# Approximate values from a learned model (not calculations)

| compound | space group | theory | predicted least direct gap [eV] |
|---|---|---|---|
| ZnIn₄Sb₄Se | R3m, rhombohedral | ML-hybrid DFT (HSE06) | 0.34 |
| LaMg₂GaAsN₅ | P1̄, triclinic | ML-hybrid DFT (HSE06) | 3.36 |